Machine-learning estimates, not calculations

I4/mcm Ta2B(101) on Fm-3m ThN(100) by ML-estimated r²SCAN+rVV10 -> work of separation per unit area 3.29 J/m^2
Fm-3m Pt(100) on P63/mmc LiNbO2(0001) by ML-estimated r²SCAN+rVV10 (remark: this method failed a lab check: work of separation) -> work of separation per unit area 1.51 J/m^2
fcc Th(100) on top of cubic YH2(111) by ML-estimated r²SCAN+rVV10 -> work of separation per unit area 1.56 J/m^2
Pbam Ru5Si3(010) on Pnma GdScO3(100) by ML-estimated r²SCAN+rVV10 (remark: this method failed a lab check: work of separation) -> work of separation per unit area 2.25 J/m^2
rhombohedral As(0001) on top of cubic Sc3InN(100) by ML-estimated r²SCAN+rVV10 -> work of separation per unit area 1.76 J/m^2
P42/m PdS(101) on F-43m TbNiSb(110) by ML-estimated r²SCAN+rVV10 -> work of separation per unit area 2.34 J/m^2
delafossite PtCoO2(01-12) on top of orthorhombic HfSi(001) by ML-estimated r²SCAN+rVV10 -> work of separation per unit area 2.63 J/m^2
tetragonal TaMoN(001) on top of rock-salt LiI(110) by ML-estimated r²SCAN+rVV10 (remark: this method failed a lab check: work of separation) -> work of separation per unit area 0.44 J/m^2
bcc Li(100) on top of rock-salt LiF(100) by ML-estimated r²SCAN+rVV10 (remark: this method failed a lab check: work of separation) -> work of separation per unit area 0.39 J/m^2
Hf(0001) in contact with corundum-structured Ga2O3(11−20) by ML-estimated r²SCAN+rVV10 (remark: this method failed a lab check: a work of adhesion's change between two substrates) -> interface separation energy 4.03 J/m^2
Cmcm ScGe(111) on I4/mmm Ca4P2O(001) by ML-estimated r²SCAN+rVV10 (remark: this method failed a lab check: work of separation) -> work of separation per unit area 1.07 J/m^2
tetragonal Ga2AsP(100) [zincblende (110)] on top of tetragonal NiF2(100) by ML-estimated r²SCAN+rVV10 -> work of separation per unit area 0.37 J/m^2
Ir(111) in contact with ZrC(110) by ML-estimated r²SCAN+rVV10 (remark: this method has passed no lab check, and failed one on pairs that react) -> interface separation energy 4.89 J/m^2
P63/mmc PdTe(0001) on Pnma SrGd2O4(100) by ML-estimated r²SCAN+rVV10 (remark: this method failed a lab check: work of separation) -> work of separation per unit area 0.96 J/m^2
I41/amd Mo2N(101) on Fm-3m Al(100) by ML-estimated r²SCAN+rVV10 -> work of separation per unit area 3.9 J/m^2
cubic YSb(100) on top of tetragonal TiAl(001) by ML-estimated r²SCAN+rVV10 -> work of separation per unit area 2.45 J/m^2
rhombohedral Ti8C5(0001) on top of rhombohedral CdCl2(0001) by ML-estimated r²SCAN+rVV10 (remark: this method failed a lab check: work of separation) -> work of separation per unit area 2.24 J/m^2
cubic ScSb(100) on top of zinc-blende AlSb(110) by ML-estimated r²SCAN+rVV10 (remark: this method failed a lab check: work of separation) -> work of separation per unit area 0.83 J/m^2
layered LiNbO2(0001) on top of α-Cr2O3(0001) by ML-estimated r²SCAN+rVV10 -> work of separation per unit area 2.31 J/m^2
tetragonal TiAl3(101) on top of wurtz-stannite Cu2ZnSiS4(010) by ML-estimated r²SCAN+rVV10 (remark: this method failed a lab check: work of separation) -> work of separation per unit area 1.5 J/m^2
cubic Ir(111) on top of monoclinic Pt6Si5(001) by ML-estimated r²SCAN+rVV10 -> work of separation per unit area 4.62 J/m^2
L12 ScRh3(100) on top of hexagonal AuSn(10-10) by ML-estimated r²SCAN+rVV10 -> work of separation per unit area 2.81 J/m^2
hexagonal Tb(0001) on top of tetragonal W5Si3(100) by ML-estimated r²SCAN+rVV10 -> work of separation per unit area 3.59 J/m^2
Pm-3m VRh3(111) on R3m InSe(0001) by ML-estimated r²SCAN+rVV10 (remark: this method failed a lab check: work of separation) -> work of separation per unit area 1.25 J/m^2
cubic BaZrO3(110) on top of cubic InAs(110) by ML-estimated r²SCAN+rVV10 -> work of separation per unit area 1.1 J/m^2
orthorhombic Nb2C(100) on top of tetragonal CuAu(110) by ML-estimated r²SCAN+rVV10 -> work of separation per unit area 3.07 J/m^2
CuAu(101) in contact with ZrN(110) by ML-estimated r²SCAN+rVV10 (remark: this method has passed no lab check, and failed one on pairs that react) -> interface separation energy 2.82 J/m^2
4H SiC(11-20) on top of monoclinic Ta2O5(100) by ML-estimated r²SCAN+rVV10 -> work of separation per unit area 2.34 J/m^2
Sc(0001) on O-ended PtCoO2(0001) (delafossite structure) by ML-estimated r²SCAN+rVV10 (remark: this method has passed no lab check, and failed one on pairs that react) -> interface separation energy 6.41 J/m^2
Ir(001) in contact with VSi2(11−21) by ML-estimated r²SCAN+rVV10 (remark: this method has passed no lab check, and failed one on pairs that react) -> interface separation energy 5.13 J/m^2
rhombohedral NaBiO3(0001) on top of rhombohedral MoS2(0001) by ML-estimated r²SCAN+rVV10 -> work of separation per unit area 0.33 J/m^2
L12 ThRh3(100) on top of rutile RuO2(100) by ML-estimated r²SCAN+rVV10 -> work of separation per unit area 3.28 J/m^2